Neural-network predictions for materials that may not exist (not first-principles results):

At the ML-DFT-r2SCAN level, amorphous SiO2/HfO2 with a mixed-oxide dipole layer (75% Dy, 25% In) (remark: a learned potential made the glass; this method failed a lab check; the HfO2 is largely crystalline) shows a threshold shift of -0.316 V.
At the ML-r2SCAN+rVV10 level, Pd(110)/monolayer MoTe2 shows a unrelaxed work of separation of 1.70 J/m².
According to ML-r2SCAN on a learned potential's paths, Pb migration by the vacancy mechanism in Lu6V2PbO14 (space group R3m) (charge: 2, path: the easiest) has a migration barrier of 2.34 eV.
At the ML-HSE06 + spin-orbit coupling level, the InxGa1−xAs (x = 0.25)/InAs1−xPx (x = 0.625) heterojunction (substrate: InP(001)) (remark: this method failed a lab check) shows an electron barrier from the first layer into the second of 0.07 eV.
According to an ML model of a dielectric-dependent hybrid + spin-orbit coupling, the β-AlGaO3/β-Ga2O3 heterojunction (substrate: β-Al1.25Ga0.75O3(010)) (remark: this method failed a lab check) has an electron barrier from the first layer into the second of -1.18 eV.
According to ML-RPBE, the (131) La4O4TeSe surface (space group Cmmm, no. 65) has an adsorption energy of CO by RPBE of -0.36 eV.
According to ML-DFT-r2SCAN, a neutral O vacancy in WLi2O4 (space group Fd-3m, no. 227) (μ_O at the O-rich limit) has a defect formation energy of 5.49 eV.
At the ML-r2SCAN and HSE06 level, MnSr5S6 (space group C2/m, no. 12) shows an electronic permittivity of 4.57.